Estimates, from a fitted model

# ML-estimated band gap E_g [electron volts]; ML-estimated room-temperature thermal conductivity [W/(m K)]; ML-estimated ΔH_f [eV atom⁻¹]
Ag2 Ga2 Se6 Si1 (Cc): 2.3 0.50 -0.56
Al2 Ba8 Os1 Te14: 0.59 0.52 -1.40
Ga1 Na1 S4 Sn1: 2.8 1.63 -0.87
Nb0.05Ta0.95O2: 0.31 3.62 -2.87
K2Si2.85O0.15: 1.3 1.47 -0.22
F1 O15 Sc5 Zn8: 4.1 6.2 -2.76
GaSiAgTe4: 1.5 1.10 -0.26
Zn0.92Fe0.8Nb1.2O4: 1.3 2.19 -2.29
Sr0.9Ba0.1CuSeF (P4/nmm): 2.8 1.40 -2.23
Ga1.07Fe0.93O3: 2.3 9.4 -1.97
Cu0.3Li0.7GaO2: 3.0 4.17 -2.10
Li2TeI6: 1.7 0.58 -0.70
Cs1 Ge1 Sm1 Te4: 1.1 0.55 -0.97
Pb0.64Ge0.36Se: 0.47 0.62 -0.42
As1 O12 P3 Pb3: 4.2 1.13 -2.03
LaOPSr: 1.7 2.08 -2.48
LiIn2CrO4: 1.8 4.77 -2.00
Li6PS0.1Se4.9Cl: 2.9 1.14 -1.20
Ba2MnO4 (I4/mmm): 1.3 1.92 -2.68
ZnS0.1Se0.9: 2.7 6.3 -0.88
Al1 Cu1 Se3 Sr1: 2.6 0.92 -1.34
In8S3.38Te11.62 (C2/c): 1.2 0.69 -0.38
Rb2As2S6: 2.4 1.20 -0.63
Li1.97Cu0.03CN2: 3.4 6.3 -0.63
Ba3Ga2Se3: 1.7 1.17 -1.63
AgCl2Rb: 4.1 0.57 -1.44
Na2SrN4O8: 3.1 1.51 -1.04
Na2In2SnSe6: 2.2 0.99 -0.78
Eu0.39Y0.61Pd3O4: 0.54 4.81 -1.58
Sr3Al0.06CrH0.22N2.94: 0.63 2.05 -0.97
Hg1 O4 Tb2: 3.2 2.55 -2.92
Tm2S0.99W0.01O2: 4.5 7.8 -3.68